At the ML-r²SCAN+rVV10 level, R-3m Ba3Nb2O8(01-12) on Fm-3m SrO(100) (remark: this method failed a lab check) shows an ideal work of separation of 0.65 J/m^2. At the ML-r²SCAN+rVV10 level, an orthorhombic CaSO4 (001)/cubic ScNiBi (110) junction (remark: this method failed a lab check) shows an ideal work of separation of 0.62 J/m^2.